Learned estimates of DFT results for known or invented materials (not simulated directly)

a stack with a mixed oxide of lutetium (50%) and ytterbium (50%) between amorphous SiO2 and amorphous HfO2 was studied in ML-r2SCAN (remark: a learned potential made the glass; this method failed a lab check; the HfO2 is largely crystalline), where its threshold shift equals -0.262 V.

Within ML-HSE06 with spin–orbit coupling, In0.6875Ga0.3125As/InAs on GaSb(001) (remark: this method failed a lab check) is found to have an electron barrier from the first layer into the second of -0.01 eV.

A (0001)-oriented surface of GaScZn3BaO7 in No. 186 (from the bulk band edges) was studied in ML-r2SCAN, where its ionization energy equals 4.90 eV.

ZnPt2Ir2 in No. 12 was studied in ML-r2SCAN, where its shear modulus equals 106 GPa.

A (0 1 0)-oriented surface of In4HoNd3O12 in No. 62 was studied in ML-r²SCAN+rVV10, where its surface energy equals 1.58 J/m².

Within ML-r2SCAN, a (2 0 -1)-oriented surface of Sn2FeBa2C2 in No. 11 is found to have a work function of 2.84 eV.

Within ML-r2SCAN, Mg2Sc2TiMnSi3 in P-4m2 is found to have a predicted band gap of 0.00 eV.

Within ML-r²SCAN and r²SCAN+rVV10, SbAs3Te6 in No. 61 is found to have an electronic permittivity of 22.4.

C on P's site in NaP in P212121 was studied in ML-r²SCAN with HSE06 band edges (remark: further charges may be stable), where its transition level above valence band (0/-1) equals 0.85 eV.

The (30-32) surface of HoRuSn in P-62m was studied in ML-r2SCAN, where its surface energy equals 1.37 J/m².

Within ML-r²SCAN+rVV10, non-crystalline GaSnS (atomic ratio Ga:Sn:S = 40:31:29) (remark: a learned potential made the glass) is found to have a density of 4.94 g/cm³.

Within ML-r²SCAN+rVV10 with HSE06 band edges, R-3m AgScO2(11-20) on R-3 MgPSe3(0001) is found to have a valence offset (film less substrate) of 1.30 eV.

Within ML-r²SCAN+rVV10, Ag(100) on a CaTiO3(100) substrate (remark: this method failed a lab check) is found to have a work of separation of 0.76 J/m².

Within ML-r2SCAN, MnPd4Y2Ge3 in No. 115 is found to have a plasma frequency of 3.08 eV.

Within ML-r²SCAN+rVV10, the interface between TiAl(101) and B-terminated aluminium diboride-type TiB2(0001) (remark: this method failed a lab check) is found to have a work of separation of 5.38 J/m².

Within ML-r2SCAN, Fe4GaGe in Imma is found to have a plasma frequency of 4.81 eV.